Values estimated by a neural network for possibly hypothetical materials (not calculations).

Compound & Symmetry & Case & Functional & Result \\
\hline
Sr$_2$O$_3$Co$_4$ & Fmmm, No. 69 & - & ML-r²SCAN+rVV10 & Re ε$_r$ at 633 nm wavelength 4.0 \\
FrIF$_4$ & C2/c, No. 15 & - & ML-r²SCAN + spin-orbit coupling & r2SCAN E$_g$ w/ SOC 3.58 eV \\
Fe$_3$Al$_3$Hf$_4$Sr$_8$ & P$\bar{1}$, No. 2 & - & ML-r²SCAN & density of electronic states at ε$_F$ 0.536 per eV per atom \\
ZnRhNiMg & F$\bar{4}$3m, No. 216 & - & ML-r²SCAN & bulk modulus of elasticity 146 GPa \\
UK$_3$Sb$_2$Se$_6$ & C2/m, No. 12 & - & ML-r²SCAN+rVV10 & energy of the next same-spin conduction band above the lowest conduction band 0.07 eV \\
Sc2TiAlRh2 & P4/nmm & - & ML-r²SCAN+rVV10 & E$_{coh}$ per atom 5.55 eV per atom \\
MnNaClO$_6$ & P312, No. 149 & - & ML-r²SCAN & hole effective mass in the ab plane 11.7 m₀ \\
YLa$_3$Rb$_4$Te$_8$ & R$\bar{3}$m, No. 166 & - & ML-r²SCAN+rVV10 & electron effective mass along the c axis 0.70 m₀ \\
Cd$_2$BaAsP & P3m1, No. 156 & - & ML-r²SCAN+rVV10 & conduction-band density-of-states effective mass 0.166 m₀ \\
Ti$_4$RaBa$_3$O$_{12}$ & I4mm, No. 107 & yttrium on the titanium site (Y$_\text{Ti}$) & ML-r²SCAN, against HSE06's band edges & deepest defect transition level, from the nearer of the VBM and CBM 0.367 eV \\
Sn$_2$RhV$_6$ & P$\bar{6}$2m, No. 189 & - & ML-r²SCAN & maximum plasma energy ħω_p 1.95 eV \\
AlZnPdIr & P4mm, No. 99 & - & ML-r²SCAN & elastic constant C$_{13}$ 165 GPa \\